compound  space group  theory  width of the hyperbolic region [eV]
LaPt2Al3  P6/mmm, hexagonal  ML-DFT-r2SCAN  0.000